Neural-network predictions for known or invented materials.

a-Hf0.6Tb0.4O1.8–1L-WS2 interface
functional: ML-r2SCAN with hybrid band edges
remark: a learned potential made the glass; this method failed a lab check; 4f levels left out
electron barrier height: 2.6 eV

a-Ti0.6Ga0.4O1.31N0.33–In2AsP interface
functional: ML-r2SCAN with hybrid band edges
remark: a learned potential made the glass; this method failed a lab check
electron barrier height: 1.6 eV

a-Lu0.7Hf0.3O1.41N0.16–GaN interface
functional: ML-r2SCAN with hybrid band edges
remark: a learned potential made the glass; this method failed a lab check
electron barrier height: 1.5 eV

amorphous Al2Sr2O5 on GaN
functional: ML-r2SCAN with hybrid band edges
remark: a learned potential made the glass; this method failed a lab check
electron barrier height: 2.0 eV

a-Ba0.9La0.1O1.05–GaN interface
functional: ML-r2SCAN with hybrid band edges
remark: a learned potential made the glass; this method failed a lab check
electron barrier height: 0.8 eV

a-Ca0.7Si0.3O1.3–Ga2AsSb interface
functional: ML-r2SCAN with hybrid band edges
remark: a learned potential made the glass; this method failed a lab check
electron barrier height: 2.7 eV

a-Ta0.6Si0.4O1.67N0.42–GaN interface
functional: ML-r2SCAN with hybrid band edges
remark: a learned potential made the glass; this method failed a lab check
electron barrier height: 1.3 eV

a-Zn0.9B0.1O1.05–4H-SiC interface
functional: ML-r2SCAN with hybrid band edges
remark: a learned potential made the glass; this method failed a lab check
electron barrier height: -1.6 eV

a-Si0.9Nb0.1O2.05–SiGe interface
functional: ML-r2SCAN with hybrid band edges
remark: a learned potential made the glass; this method failed a lab check
electron barrier height: 2.5 eV

amorphous Ga0.8Nb0.2O1.7 on In2AsP
functional: ML-r2SCAN with hybrid band edges
remark: a learned potential made the glass; this method failed a lab check
electron barrier height: 1.6 eV

a-InO1.71Sr0.19–1L-MoS2 interface
functional: ML-r2SCAN with hybrid band edges
remark: a learned potential made the glass; this method failed a lab check
electron barrier height: -0.1 eV

a-In0.5Ta0.5O1.71N0.19–4H-SiC interface
functional: ML-r2SCAN with hybrid band edges
remark: a learned potential made the glass; this method failed a lab check
electron barrier height: -0.7 eV

a-Al0.8Hf0.2O2–1L-MoS2 interface
functional: ML-r2SCAN with hybrid band edges
remark: a learned potential made the glass; this method failed a lab check
electron barrier height: 2.2 eV

amorphous Ga0.8Hf0.2O1.6 on GaAs
functional: ML-r2SCAN with hybrid band edges
remark: a learned potential made the glass; this method failed a lab check
electron barrier height: 0.4 eV

a-Si0.7Ge0.3O2–InGaAs2 interface
functional: ML-r2SCAN with hybrid band edges
remark: a learned potential made the glass; this method failed a lab check
electron barrier height: 3.6 eV

amorphous BTmO3 on monolayer MoS2
functional: ML-r2SCAN with hybrid band edges
remark: a learned potential made the glass; this method failed a lab check; 4f levels left out
electron barrier height: 3.2 eV

a-Sc0.6Si0.4O1.03N0.44–4H-SiC interface
functional: ML-r2SCAN with hybrid band edges
remark: a learned potential made the glass; this method failed a lab check
electron barrier height: 1.1 eV

amorphous Al0.9Ge0.1O1.55 on monolayer WSe2
functional: ML-r2SCAN with hybrid band edges
remark: a learned potential made the glass; this method failed a lab check
electron barrier height: 1.0 eV

a-GaPO4–4H-SiC interface
functional: ML-r2SCAN with hybrid band edges
remark: a learned potential made the glass; this method failed a lab check
electron barrier height: 1.9 eV

a-GaDyO3–GaN interface
functional: ML-r2SCAN with hybrid band edges
remark: a learned potential made the glass; this method failed a lab check; 4f levels left out
electron barrier height: 1.0 eV

a-Al0.9Si0.1O1.33N0.15–1L-WSe2 interface
functional: ML-r2SCAN with hybrid band edges
remark: a learned potential made the glass; this method failed a lab check
electron barrier height: 1.3 eV

a-Sc0.7B0.3O0.91N0.39–GaSb interface
functional: ML-r2SCAN with hybrid band edges
remark: a learned potential made the glass; this method failed a lab check
electron barrier height: 2.1 eV

a-Zr0.5Sc0.5O1.5N0.17–GaN interface
functional: ML-r2SCAN with hybrid band edges
remark: a learned potential made the glass; this method failed a lab check
electron barrier height: 1.3 eV

a-Ba0.6La0.4O1.2–SiGe interface
functional: ML-r2SCAN with hybrid band edges
remark: a learned potential made the glass; this method failed a lab check
electron barrier height: 1.4 eV

a-Ta0.8Ti0.2O2.4–1L-WSe2 interface
functional: ML-r2SCAN with hybrid band edges
remark: a learned potential made the glass; this method failed a lab check
electron barrier height: 0.1 eV

a-AlPO4–4H-SiC interface
functional: ML-r2SCAN with hybrid band edges
remark: a learned potential made the glass; this method failed a lab check
electron barrier height: 3.0 eV

a-Y0.6Dy0.4O1.5–GaN interface
functional: ML-r2SCAN with hybrid band edges
remark: a learned potential made the glass; this method failed a lab check; 4f levels left out
electron barrier height: 1.3 eV

a-Al0.9Si0.1O1.13N0.28–1L-WSe2 interface
functional: ML-r2SCAN with hybrid band edges
remark: a learned potential made the glass; this method failed a lab check
electron barrier height: 1.3 eV

a-Y0.8Ga0.2O1.5–1L-MoSe2 interface
functional: ML-r2SCAN with hybrid band edges
remark: a learned potential made the glass; this method failed a lab check
electron barrier height: 2.6 eV

amorphous Ta0.8Lu0.2O2.3 on GaN
functional: ML-r2SCAN with hybrid band edges
remark: a learned potential made the glass; this method failed a lab check
electron barrier height: 1.4 eV

a-Nd2O3–InSb interface
functional: ML-r2SCAN with hybrid band edges
remark: a learned potential made the glass; this method failed a lab check; 4f levels left out
electron barrier height: 2.8 eV

a-Si0.7Al0.3Se1.35N0.34–GaN interface
functional: ML-r2SCAN with hybrid band edges
remark: a learned potential made the glass; this method failed a lab check
electron barrier height: 2.0 eV